Every entry in this file is a machine-learned estimate of what the listed functional would return, not a calculated or measured result. Some random noise has been added.

The binding energy Eb for neutral pair from neutral constituents (energy cost of separating the pair) for the (Ca_Si + Y_Si) complex in Si, according to ML-estimated HSE06, is 2.6 eV.
We consider an interstitial Ti atom at the junction of W and SiGe(110) (remark: an idealized interface), for which the ML-estimated r²SCAN dopant segregation energy (best interface site relative to the semiconductor interior, negative if the interface is preferred) is about -2.81 eV.
We report the ML-estimated HSE06 cumulative binding energy for the vacancy-centred N2Bi2V cluster in Si (remark: all defects neutral) as 8.44 eV.
This section concerns the Al_Si substitutional defect at the junction of Ni<sub>2</sub>In<sub>3</sub> (relaxed from COD 1538148) and Si(100) (remark: an idealized interface), whose segregation energy per dopant atom in ML-estimated r²SCAN is about -1.35 eV.
